Task: estimate the ML-r2SCAN meta-GGA result for CaY2Ag2O5 [C2/m] (at 300 K).
Answer: frequency below which heat is carried (50%) 56.6 cm-1

Q: What does ML-r2SCAN+rVV10 give for orthorhombic La3BTe2O12 [Pnn2, #34] (absolute temperature 300 K)?
A: The frequency below which heat is carried (50%) is 46.6 cm-1.

Q: What does ML-r2SCAN meta-GGA give for tetragonal Tb2Zr2O5S2 [I4/mmm, #139] (absolute temperature 300 K)?
A: The frequency below which heat is carried (50%) is 59.3 cm-1.

Task: estimate the ML-r2SCAN meta-GGA result for Si2ON2 [Imm2] (at 300 K).
Answer: frequency below which heat is carried (50%) 149 cm-1

Q: What does ML-r2SCAN+U give for YAlTeO6 [P312] (at 300 K)?
A: The frequency below which heat is carried (50%) is 85.1 cm-1.

Q: What does ML-r2SCAN meta-GGA give for trigonal neodymium cadmium sulfide Nd2Cd6S9 [P-31m, #162] (absolute temperature 300 K)?
A: The frequency below which heat is carried (50%) is 35.1 cm-1.

Q: What does ML-r2SCAN+rVV10 give for monoclinic Al2GaAg3Se3S3 [Pm, #6] (absolute temperature 300 K)?
A: The frequency below which heat is carried (50%) is 35.6 cm-1.

Task: estimate the ML-r2SCAN meta-GGA result for monoclinic Zr2(PO4)2(SO4) [Cc, #9] (absolute temperature 300 K).
Answer: frequency below which heat is carried (50%) 69.1 cm-1

Q: What does ML-r2SCAN meta-GGA give for Ba2YLi5S6 [C2/m] (at 300 K)?
A: The frequency below which heat is carried (50%) is 45.2 cm-1.

Q: What does ML-r2SCAN+rVV10 give for HgGa4Sb4Te [Imm2] (at 300 K)?
A: The frequency below which heat is carried (50%) is 45.2 cm-1.

Task: estimate the ML-r2SCAN meta-GGA result for CuWO4 [P2/c] (at 300 K).
Answer: frequency below which heat is carried (50%) 65.4 cm-1

Q: What does ML-r2SCAN meta-GGA give for Cu2MgSnTe4 [Pmn21] (at 300 K)?
A: The frequency below which heat is carried (50%) is 27.5 cm-1.

Task: estimate the ML-r2SCAN meta-GGA result for orthorhombic NaBH10C5N10 [Imm2, #44] (absolute temperature 300 K).
Answer: frequency below which heat is carried (50%) 54.3 cm-1

Task: estimate the ML-r2SCAN meta-GGA result for Ba2Si3O8 [P1] (at 300 K).
Answer: frequency below which heat is carried (50%) 44.6 cm-1

Q: What does ML-r2SCAN meta-GGA give for rhombohedral zirconium magnesium osmium oxide ZrMg3OsO6 [R-3c, #167] (absolute temperature 300 K)?
A: The frequency below which heat is carried (50%) is 75.2 cm-1.

Q: What does ML-r2SCAN meta-GGA give for Tm6AlZn3GaCu2S16 [I-42m] (at 300 K)?
A: The frequency below which heat is carried (50%) is 30.3 cm-1.